Predictions of a model fitted to DFT for materials that may not exist (not calculations).

When the InSb (110) (F-43m)/AcAgH4 (101) (I4_1/a) interface is calculated with ML-r²SCAN+rVV10 with HSE06 band edges, the valence offset (film less substrate) is 1.61 eV.
When amorphous Dy2O3 on 4H-SiC is calculated with ML-r²SCAN with hybrid band edges (remark: a learned potential made the glass; this method failed a lab check; 4f levels left out), the electron barrier is -0.31 eV.
We ran ML-DFT (r2SCAN) on Na2ZnSnO4 (sodium zinc tin oxide) (space group Pc) and found that its hole mass is 4.7 m_e.
We ran ML-r²SCAN+rVV10 on Ag (111) (Fm-3m) grown on ZrS2 (0001) (P-3m1) (remark: this method failed a lab check) and found that its work of separation is 0.82 J/m².
We ran ML-DFT (r2SCAN) on MgHfRh2 (space group Fm-3m) and found that its shear modulus is 80 GPa.
We ran ML-DFT (r2SCAN) on a BaBiB2SbO7(10-2) slab (space group Pc) and found that its surface energy is 0.50 J/m2.
When Mo8Se8S7O (space group Cmc21) is calculated with ML-r²SCAN+rVV10 (remark: without LO-TO splitting), the highest zone-center phonon is 531 cm-1.
We ran ML-DFT (r2SCAN) on Sr3B2N3 (space group P2/m) and found that its plasma frequency is 1.74 eV.
When the Ba-Sr-Ca compound BaSr5Ca6 (space group C2/m) is calculated with ML-DFT (r2SCAN), the formation energy is 0.03 eV/atom.
When the β-Ga2O3/β-(Al0.125Ga0.875)2O3 heterojunction on a (−201) β-Al0.75In0.25GaO3 substrate is calculated with an ML model of a dielectric-dependent hybrid with spin–orbit coupling (remark: this method failed a lab check), the hole barrier from the first layer into the second is 0.01 eV.
When an Ac2Si2O7(001) slab (space group P-1) is calculated with ML-DFT (r2SCAN), the surface energy is 0.76 J/m2.
We ran ML-DFT (r2SCAN) on La2Si2Ag5Ge2 (space group Pmmm) and found that its plasma frequency is 3.42 eV.
When W–Mg–O glass (17.1 at.% W, 15.8 at.% Mg and 67.1 at.% O) is calculated with ML-r²SCAN with HSE06's shift (remark: a learned potential made the glass; this method failed a lab check), the predicted Tauc gap is 4.43 eV.
When Ge/Si0.5625Ge0.4375 on Si0.375Ge0.625(001) is calculated with ML-HSE06 with spin–orbit coupling (remark: this method failed a lab check), the hole barrier from the first layer into the second is 0.51 eV.
We ran ML-r²SCAN+rVV10 on Na4Cd2SiGeTe8 (space group P-1) (at 300 K) and found that its isotopically pure lattice thermal conductivity is 0.311 W/(m K).
When the (10-11) surface of Sr2Al (space group R-3) is calculated with ML-r²SCAN+rVV10, the surface energy is 0.53 J/m2.